Approximate values: calculated results with some random noise added.

The short answer is that the approximate DFT (r2SCAN) 2D migration barrier in the (0 0 1) plane for oxygen-vacancy-assisted migration of oxygen-site sulfur in tetragonal stannous oxide (charge state +2) is 1.1 eV.
What does approximate hybrid DFT (HSE06) give for the binding energy Eb for EF at midgap (positive if bound) of the Sr_La-Zr_La complex in hexagonal lanthana (#164)? 0.59 eV.
The average segregation energy per defect obtained with approximate LDA (VASP, on a learned potential's structure, mesh ang: 42) for a Σ17(223) grain boundary in Ir with H in hole 2 and C in hole 3 and N for its roomy atom and P for its tight atom is about -0.50 eV.
Entry for substitutional S at the Ge site with 7 Ti and 2 Si neighbours (site 6) in the amorphous layer of the a-Ti0.62(Si,Ge)0.38/Si0.5Ge0.5 contact (sample 4): approximate r²SCAN (VASP, unrelaxed, k points: 4) bulk-to-site segregation energy = about -2.3 eV.
Next is the Al_Zr-V_O complex in HfZrO4 (HZO) (#7, an ordered alloy), where approximate hybrid DFT (HSE06) puts the binding energy Eb for neutral pair from neutral constituents (positive if bound) at 3.39 eV.
If approximate DFT (r2SCAN) is used for Be on Ga's site next to a vacancy of N in wurtzite GaN (P63mc), the resulting relative energy of the most stable configuration found at 3.73 Å separation (q = +2, closest pair set to zero) is 1.37 eV.
For the Hf_Al-V_O complex in θ-aluminum oxide (#12), the approximate PBE0 binding energy Eb for Hf_Al[+1] + V_O[0] -> (Hf_Al–V_O)[+1] (positive if bound) is about -0.02 eV.
The predicted maximum saddle-point energy of jumps in which the solute moves for oxygen-vacancy-assisted migration of oxygen-site chlorine in bixbyite scandia (charge state +1) (remark: At the lowest form or the saddle a carrier is only weakly bound, and spreads over much of the supercell), using approximate hybrid DFT (HSE06), is about 1.8 eV.
When the V_O-H_i complex in polar orthorhombic hafnia (#29) is treated with approximate hybrid DFT (HSE06), the binding energy Eb for EF at the CBM (positive if bound) is about 0.73 eV.
